ML estimates for known or invented materials.

ML-DFT (r2SCAN) run on ScHf3N3 [P2/m] finished: cohesive energy = 7.10 eV/atom
ML-DFT (r2SCAN) run on Fe₂Ir₉Te [P4/mmm] finished: cohesive energy with spin-orbit coupling = 5.76 eV/atom
ML-r²SCAN0, of the electrons alone, at long wavelengths run on GaO₄S₂Tb₃ [Cmc2₁] finished: birefringence = 0.071
ML-DFT (r2SCAN) run on CuGaPt₂ [P4/mmm] finished: elastic constant (C12) = 170 GPa
ML-DFT (r2SCAN) run on SrRuGe [P3m1] finished: wavelength (dip in reflectance) = 525 nm
ML-r²SCAN+rVV10 run on F-43m CuBr(110) on P41212 TeO2(100), fit 2 finished: interface dipole = 0.99 eV
ML-DFT (r2SCAN) run on Co₃Mg₂P [P6₃/mmc] finished: interband ε2 (1.5 eV) = 28.5
ML-DFT (r2SCAN) run on La2Ru4IrSi4 [Fmmm] finished: cohesive energy = 6.27 eV/atom